Estimates for ideal, clean interfaces

hexagonal MoN(10-11) deposited on hexagonal Sr(0001) by ML-predicted r2SCAN+rVV10 => interface separation energy 2.27 J m⁻²
tetragonal ZrH2(112) deposited on monoclinic TaSb2(10-1) by ML-predicted r2SCAN+rVV10 => interface separation energy 1.53 J m⁻²
hexagonal Ti2InN(0001) deposited on cubic Ir(100) by ML-predicted r2SCAN+rVV10 => interface separation energy 7.04 J m⁻²
monoclinic Bi2O3(010) deposited on hexagonal GaN(11-20) by ML-predicted r2SCAN+rVV10 => interface separation energy 0.8 J m⁻²